formula; symmetry; case; method; remark; result
amorphous Hf0.9Si0.1O2 on 4H-SiC; -; -; ML-r²SCAN with hybrid band edges; "a learned potential made the glass; this method failed a lab check"; band offset CBM(Hf0.9Si0.1O2) − CBM(4H-SiC) 1.08 eV
intermetallic Fe6RuCu2; I4/mmm; (411) surface plane; ML-r2SCAN; -; surface energy γ 2.38 J/m²
Li4Ta3NbO12 (lithium tantalum niobium oxide); R3; -; ML-r²SCAN+rVV10; -; effective hole mass 3.9 m_e
Pd(111)/BaHfN2(001); -; -; ML-r²SCAN+rVV10 with HSE06 band edges; this method failed a lab check; Schottky barrier Φ_n 1.42 eV
CaAlBS4; Ama2; at 300 K; ML-r2SCAN; -; isotopically pure lattice thermal conductivity 2.52 W m-1 K-1
fcc Ag; -; isolated Ti solute atom; ML-r2SCAN; -; enthalpy of dissolution of the solute from its elemental form 0.60 eV
C6H16F2Si2Pd; Cc; -; ML-r²SCAN+rVV10; -; effective hole mass 12.1 m_e
Er32Cu12Ni5Os15; R-3m; -; ML-r2SCAN; -; formation energy per atom -0.35 eV per atom
Ag2MgIn2S5; I-42d; -; ML-r2SCAN; -; r2SCAN high-frequency relative permittivity 5.78
Ba2Li3Ge6Te3Ir3O28; P1; (1-10) surface plane; ML-r2SCAN; -; ionization potential (IP) 5.10 eV
Ti2Ag2SnSi (titanium silver tin silicide); Pm; Si monovacancy, in the growth that favours it most; ML-r²SCAN with HSE06 band edges; further charges may be stable; formation energy with the Fermi level at midgap 2.16 eV
PbS3 (lead sulfide); P21/m; H interstitial defect; an ML model of the study of a defect (r²SCAN+rVV10, against HSE06's band edges); further charges may be stable; E_form (mid-gap Fermi level, growth conditions favoring the defect) 0.94 eV